ML estimates for known or invented materials (not simulated directly)

- Ca4 Ge1 P4 (P4_2/nmc), substitutional carbon on the phosphorus site (C_P): ML-r2SCAN with HSE06 band edges (remark: further charges may be stable) (0/-) defect level above the top of the valence band 0.6 eV
- Br3 H3 N1 Y1 (P-1), substitutional carbon on the nitrogen site (C_N): ML-hybrid DFT (HSE06) (remark: further charges may be stable) (0/-) defect level above the top of the valence band 2.8 eV
- Bi3 La1 Mg3 (R-3), substitutional cobalt on the lanthanum site (Co_La): ML-hybrid DFT (HSE06) (remark: further charges may be stable) (0/-) defect level above the top of the valence band 0.0 eV
- Ge1 La1 Nb1 Se5 (P2_1), substitutional chlorine on the selenium site (Cl_Se): ML-hybrid DFT (HSE06) (remark: further charges may be stable) (0/-) defect level above the top of the valence band 0.9 eV
- As2 O7 Zn2 (C2/c), substitutional molybdenum on the arsenic site (Mo_As): ML-DD-RSH-CAM (remark: further charges may be stable) (0/-) defect level above the top of the valence band 5.6 eV
- Hf2 Li1 N3 (C2/m), antisite nitrogen on the lithium sublattice (N_Li): ML-hybrid DFT (HSE06) (remark: further charges may be stable) (0/-) defect level above the top of the valence band 1.4 eV
- Hf3O3N2 (Cm), Al on Hf's site: ML-hybrid DFT (HSE06) (remark: further charges may be stable) (0/-) defect level above the top of the valence band 0.4 eV
- In6WO12 (R-3), interstitial H: ML-hybrid DFT (HSE06) (remark: further charges may be stable) (0/-) defect level above the top of the valence band 3.9 eV